- Ge0.0625Si0.9375/Ge0.1875Si0.8125 heterojunction, strained to GaAs (001): ML-HSE06+SOC (remark: this method failed a lab check) conduction band discontinuity ΔE_c (positive if higher in Si0.8125Ge0.1875) 0.1 eV
- Zn0.1875Cd0.8125Se/InP on InP(001): ML-HSE06+SOC (remark: this method failed a lab check) conduction band discontinuity ΔE_c (positive if higher in InP) 0.2 eV
- In0.625Al0.375As0.875Sb0.125/InSb0.125As0.875 heterojunction, strained to In0.875Al0.125As (001): ML-HSE06+SOC (remark: this method failed a lab check) conduction band discontinuity ΔE_c (positive if higher in InAs0.875Sb0.125) -0.5 eV
- Ga0.125In0.875P/Zn0.4375Cd0.1875Mg0.375S0.625Se0.375 heterojunction, strained to InP (001): ML-HSE06+SOC (remark: this method failed a lab check) conduction band discontinuity ΔE_c (positive if higher in Zn0.4375Cd0.1875Mg0.375S0.625Se0.375) 0.4 eV
- AlAs0.125Sb0.875/Zn0.1875Cd0.8125Se on GaSb(001): ML-HSE06+SOC (remark: this method failed a lab check) conduction band discontinuity ΔE_c (positive if higher in Zn0.1875Cd0.8125Se) -1.1 eV
- In0.5625Ga0.4375P/In0.25Al0.75As0.5625Sb0.4375 on InP(001): ML-HSE06+SOC (remark: this method failed a lab check) conduction band discontinuity ΔE_c (positive if higher in In0.25Al0.75As0.5625Sb0.4375) 0.5 eV
- In0.25Al0.3125Ga0.4375N/Al0.75In0.25N heterojunction, strained to Al0.25Ga0.75N (10−10): ML-HSE06+SOC (remark: this method failed a lab check) conduction band discontinuity ΔE_c (positive if higher in In0.25Al0.75N) 0.3 eV
- In0.6875Al0.3125As0.875P0.125/AlAs heterojunction, strained to GaAs (001): ML-HSE06+SOC (remark: this method failed a lab check) conduction band discontinuity ΔE_c (positive if higher in AlAs) 0.2 eV
- GaSb0.5As0.5/Ga0.125In0.875P heterojunction, strained to AlSb (001): ML-HSE06+SOC (remark: this method failed a lab check) conduction band discontinuity ΔE_c (positive if higher in In0.875Ga0.125P) 0.0 eV
- GaSb0.625As0.375/Cd0.6875Hg0.3125Se heterojunction, strained to GaSb (001): ML-HSE06+SOC (remark: this method failed a lab check) conduction band discontinuity ΔE_c (positive if higher in Hg0.3125Cd0.6875Se) -0.5 eV
- MgSe/Hg0.6875Cd0.3125S on CdS(001): ML-HSE06+SOC (remark: this method failed a lab check) conduction band discontinuity ΔE_c (positive if higher in Hg0.6875Cd0.3125S) -1.6 eV
- Ga0.5In0.5As/ZnSe heterojunction, strained to Si0.21875Ge0.78125 (001): ML-HSE06+SOC (remark: this method failed a lab check) conduction band discontinuity ΔE_c (positive if higher in ZnSe) 0.5 eV
- In0.5Al0.5As0.5P0.5/AlAs on GaAs(001): ML-HSE06+SOC (remark: this method failed a lab check) conduction band discontinuity ΔE_c (positive if higher in AlAs) -0.1 eV
- MgTe0.5625S0.4375/Al0.9375In0.0625Sb heterojunction, strained to InAs0.6875P0.3125 (001): ML-HSE06+SOC (remark: this method failed a lab check) conduction band discontinuity ΔE_c (positive if higher in In0.0625Al0.9375Sb) 0.0 eV
- Ge0.90625Si0.09375/Si0.25Ge0.71875Sn0.03125 heterojunction, strained to Si0.25Ge0.75 (001): ML-HSE06+SOC (remark: this method failed a lab check) conduction band discontinuity ΔE_c (positive if higher in Si0.25Ge0.71875Sn0.03125) 0.0 eV
- In0.1875Al0.125Ga0.6875Sb/AlSb0.8125As0.1875 heterojunction, strained to GaSb (001): ML-HSE06+SOC (remark: this method failed a lab check) conduction band discontinuity ΔE_c (positive if higher in AlAs0.1875Sb0.8125) 0.3 eV